compound	space group	method	E_f [eV/atom]
Y3As3Pt8	C2/m	ML-r2SCAN	-0.98